Compound & Symmetry & Functional & Remark & Result \\
\hline
Mo2RuAl4C2 & Pmmn & ML-r2SCAN meta-GGA & - & bulk modulus 208 GPa \\
ZnCrO4 (zinc chromate) & P2/c & ML-r2SCAN meta-GGA & - & electronic dielectric constant 7.4 \\
Zn0.67Si0.2W0.13Ox glass & - & ML-r²SCAN+rVV10 & a learned potential made the glass & ΔE_form -2.1 eV per atom \\
film of hexagonal silicon nitride (10-10) on orthorhombic SrCaSi(001) & - & ML-r²SCAN+rVV10 with HSE06 band edges & - & ΔE_v (Si3N4 relative to SrCaSi) -2.5 eV \\